Estimates from a network trained on simulations:

[ML-r²SCAN] orthorhombic calcium rhodium selenide CaRh2Se4 (001) surface (Pmmn, No. 59), from the bulk band edges: ionization potential (IP) = 3.6 eV
[ML-r²SCAN] orthorhombic cesium gadolinium fluoride CsGdF4 (001) surface (Cmcm, No. 63), from the bulk band edges: ionization potential (IP) = 7.5 eV
[ML-HSE06] hexagonal AgIn5Hf2(BO3)8 (0001) surface (P6_3/m, No. 176), from the bulk band edges: ionization potential (IP) = 6.6 eV
[ML-r²SCAN] Al38VN39 (Cm), (010) surface, from the bulk band edges: ionization potential (IP) = 4.5 eV
[ML-r²SCAN] cubic magnesium telluride MgTe (111) surface (Fm-3m, No. 225), from the bulk band edges: ionization potential (IP) = 5.2 eV
[ML-HSE06] orthorhombic copper platinum oxide Cu2PtO3 (001) surface (Immm, No. 71), from the bulk band edges: ionization potential (IP) = 6.0 eV
[ML-r²SCAN] monoclinic zinc beryllium oxide Zn3Be4O7 (10-1) surface (P2_1, No. 4), from the bulk band edges: ionization potential (IP) = 6.6 eV
[ML-HSE06] hexagonal yttrium indium nitride Y3InN4 (0001) surface (P6_3/mmc, No. 194), from the bulk band edges: ionization potential (IP) = 4.6 eV
[ML-r²SCAN+rVV10] In2SnTe (I-42d), (101) surface, from the bulk band edges: ionization potential (IP) = 4.6 eV
[ML-r²SCAN] orthorhombic barium mercury oxide Ba2HgO3 (110) surface (Immm, No. 71), from the bulk band edges: ionization potential (IP) = 3.8 eV
[ML-r²SCAN] monoclinic ordered AgBSe1.5S0.5 (22-1) surface (C2, No. 5), from the bulk band edges: ionization potential (IP) = 5.5 eV
[ML-HSE06] monoclinic manganese nickel oxide MnNiO2 (001) surface (C2/m, No. 12), from the bulk band edges: ionization potential (IP) = 5.0 eV